ML estimates:

hexagonal Au₂IrY (P6₃/mmc) / ML-r²SCAN / modulus of rigidity (G) 40.2 GPa
LaAg8Al4 (C2/m) / ML-r²SCAN / modulus of rigidity (G) 33.2 GPa
monoclinic As₃FeLaP₂Si (Cc) / ML-r²SCAN / modulus of rigidity (G) 68 GPa
tetragonal BMn₂NiY (P4/mmm) / ML-r²SCAN / modulus of rigidity (G) 64 GPa
monoclinic FeO₈RbW₂ (C2/c) / ML-r2SCAN+U / modulus of rigidity (G) 22.8 GPa
monoclinic CH₂HgN₅ (Cm) / ML-r2SCAN+rVV10 / modulus of rigidity (G) 9.9 GPa
trigonal N₂O₁₂Ra₂Si₆Sr (P3̄) / ML-r²SCAN / modulus of rigidity (G) 48.4 GPa
rhombohedral Fe₄Ge₃La₂Sc (R3) / ML-r²SCAN / modulus of rigidity (G) 36.6 GPa
tetragonal Cu₈Ni₂Y₃Zn₉ (P4₂/mmc) / ML-r²SCAN / modulus of rigidity (G) 36.6 GPa
Al2MoO6 (C2) / ML-r²SCAN / modulus of rigidity (G) 24.5 GPa
tetragonal Ni₂ThZn₄ (P4₂/mnm) / ML-r²SCAN / modulus of rigidity (G) 39.5 GPa
tetragonal Cs₄F₁₄TaZn₃ (P4̄) / ML-r²SCAN / modulus of rigidity (G) 18.4 GPa